Estimated by a model fitted to DFT

compound  functional  remark  interfacial work of separation [J/m^2]
V2B3 (010) (Cmcm)/ErAs (100) (Fm-3m)  surrogate r²SCAN+rVV10  -  3.1
TmIn3 (100) (Pm-3m)/Zr (10-10) (P63/mmc)  surrogate r²SCAN+rVV10  -  2.91
P6/mmm LaZn5(0001) on P63/mmc Dy(10-10)  surrogate r²SCAN+rVV10  -  2.67
Os (0001) (P63/mmc)/Li3Sb (110) (Fm-3m)  surrogate r²SCAN+rVV10  this method failed a lab check: work of separation  2.26
Sr(111) on Ni2Si(100) (Co2Si structure)  surrogate r²SCAN+rVV10  this method has passed no lab check, and failed one on pairs that react  2.5
Cu (100) (Fm-3m)/InVO4 (011) (Cmcm)  surrogate r²SCAN+rVV10  this method failed a lab check: work of separation  1.28
P63/mmc Mg(10-10) on Pm-3m TbHg(100)  surrogate r²SCAN+rVV10  -  1.74
NdCd (100) (Pm-3m)/HfMo2 (100) (Fd-3m)  surrogate r²SCAN+rVV10  -  3.69
NdPt2 (110) (Fd-3m)/TiAl3 (001) (I4/mmm)  surrogate r²SCAN+rVV10  -  3.71
Bi2GeO5 (100) (Cmc21)/PbTe (110) (Fm-3m)  surrogate r²SCAN+rVV10  -  0.48
Ti3AlN (100) (Pm-3m)/FePt (001) (P4/mmm)  surrogate r²SCAN+rVV10  -  4.08
SrCN2 (01-12) (R-3m)/RuAs2 (010) (Pnnm)  surrogate r²SCAN+rVV10  -  0.68